According to ML-r2SCAN+rVV10, B₀.₅₈Sn₀.₂₁Ga₀.₂₁Ox glass (remark: a learned potential made the glass) has a Young's modulus of 69 GPa.

At the ML-r²SCAN level, the HfC/ZnO(0001̄) metal-semiconductor junction shows a specific interfacial energy of -3.61 J m-2.

At the ML-r²SCAN level, CaCuP2O7 (space group P-1) shows an electron effective mass of 24.3 m_e.

According to ML-r2SCAN+rVV10, the VCl₂ bilayer (remark: this method failed a lab check) has a work of adhesion (Wad) of 0.203 J m-2.

According to ML-r²SCAN, Rh₂Ge₉ (space group P2₁/c) has a G of 55 GPa.

According to ML-r2SCAN+rVV10, MoSSe monolayer (S side down) contacted by Pb(111) has an energy per unit area to separate the interface into unrelaxed slabs of 0.46 J m-2.

According to ML-r2SCAN with hybrid band edges, amorphous Ta0.8La0.2O2.3 on monolayer MoTe2 (remark: a learned potential made the glass; this method failed a lab check) has a band offset CBM(insulator) − CBM(semiconductor) of 0.95 eV.

At the ML-r2SCAN+rVV10 level, La₆Si₂SnTe₃ (space group C2/m) shows a ΔEf of -1.37 eV atom⁻¹.

At the ML-HSE06 level, Ca₇La₇Mo₃S₁₈ (space group Pm) shows an estimated VBM–CBM gap of 0.21 eV.

At the ML-r2SCAN+rVV10 level, monolayer SnO on Hf(0001) shows an energy per unit area to separate the interface into unrelaxed slabs of 1.58 J m-2.

At the ML-r²SCAN level, Nb₂CrP₂IrO₁₅ (space group Pc) shows an electronic contribution to the dielectric constant of 6.46.

At the ML-HSE06 level, B on S's site in Ba2BiInS5 (space group Cmc21) (remark: further charges may be stable) shows an E(0/−1) - E_VBM of 1.36 eV.